Estimates, from a fitted model

For each compound: ML-estimated polycrystalline bulk modulus [GPa]; ML-estimated thermal conductivity [W/mK]; ML-estimated melting temperature [K]
SrTa₂O₃(AsO₄)₂: 65 2.50 1611
MnAs₂O₄: 44 2.60 949
LaFeAsO₀.₈F₀.₂: 90 2.67 1748
Ca₂.₉₉Mg₀.₀₁Fe₁.₉Al₀.₁Si₃O₁₂: 160 7.2 1806
gallium arsenide (Ga₆As) (R3̄m): 55 18.5 525
CsEuH3 (Pm-3m): 17 2.55 874
tantalum tungsten boride (Ta₀.₄W₀.₆B): 330 42.1 3033
tantalum tungsten boride (Ta₀.₃W₀.₇B) (Cmcm): 340 40.6 3017
rubidium magnesium chloride (Rb₆MgCl₈): 18 0.88 908
CsSbW2O8: 48 1.33 1093
MnPPd: 110 6.2 1257
aluminum palladium carbide (AlPd₃C): 170 13.8 1378
H₄N₃: 11 2.62 274
FeGe(OLi)₆: 90 2.92 1345
As₂Se₅: 14 1.33 512
HoIO₄Si: 100 2.79 1661